ML-r²SCAN+rVV10 with HSE06 band edges predicts that the cubic AuZn (110)/cubic InP (110) contact (remark: this method failed a lab check) has an electron Schottky barrier of 0.34 eV. ML-HSE06 + spin-orbit coupling gives the Al0.5Ga0.5As/In0.3125Al0.6875As0.3125P0.6875 heterojunction, strained to Ge0.9Sn0.1 (001) (remark: this method failed a lab check) a hole barrier from Al0.5Ga0.5As into In0.3125Al0.6875As0.3125P0.6875 of 0.35 eV. ML-r²SCAN+rVV10 with HSE06 band edges predicts that an ilmenite-type CaSnO3 (10-14)/tetragonal CuInS2 (101) stack, fit 2 has a hole barrier from CaSnO3 into CuInS2 of -2.82 eV. ML-r²SCAN+rVV10 gives non-crystalline HfO2–SiO2–Al2O3 (72.5 mol% HfO2, 23.8 mol% SiO2, 3.6 mol% Al2O3) (remark: a learned potential made the glass) a formation energy of -3.50 eV/atom. ML-r²SCAN+rVV10 with HSE06 band edges predicts that CuPd (110) bonded to TiO2-terminated BaTiO3 (001) has an electron Schottky barrier of 0.25 eV. ML-r²SCAN+D4 predicts that Si3N3Br3 (C2) has a modulus of rigidity (G) of 20.3 GPa. ML-DFT (r2SCAN) predicts that amorphous Al48Si46Ti6 oxide (remark: a learned potential made the glass) has an estimated gap with tail states of 3.26 eV. ML-DFT (r2SCAN) gives SrRuO5 (#167) a CBM effective mass of 5.0 m_0.